These calculated values have been blurred a little, so none is exact.

The approximate DFT-r2SCAN result for the metastable trap level Et − Ev (+/0) of Sr incorporated on the Zr sublattice (SrZr) in baddeleyite (ZrO2) (remark: the host may rearrange around Sr_Zr(0)) is about -0.5 eV.
For C on O's site next to F on O's site in bixbyite In2O3 (Ia-3) (remark: C_O–F_O(+7) may not be converged), the approximate DFT-HSE06 metastable trap depth Ec − Et (7+/6+) is 1.7 eV.
Evaluating the conduction band offset Ec(In0.4375Al0.5625As) − Ec(InAs) for the InAs/InxAl1−xAs (x = 0.4375) heterojunction, coherently strained to (001)-oriented InP with approximate HSE06 + SOC gives about 0.75 eV.
The barrier to long-range migration in three dimensions for Sn_i migration in cuprite Cu2O (q = 0) (remark: The lowest form's or the saddle's largest moves, in the smaller cell and then in HSE06, add up to over 0.8 Å, so HSE06's value is less sure), according to approximate DFT-r2SCAN, is 0.4 eV.
